Machine-learning estimates, not calculations

Compound  Symmetry  System  Theory  Remark  Result
monoclinic HfO2  P21/c  Si on Hf's site next to interstitial Co  surrogate hybrid DFT (HSE06)  shallow levels aren't counted  (0/-1) defect level above the top of the valence band 4.57 eV
wurtzite GaN  P63mc  As on Ga's site next to Zn on Ga's site  estimated hybrid DFT (HSE06)  shallow levels aren't counted  (+1/-1) defect level above the top of the valence band 2.96 eV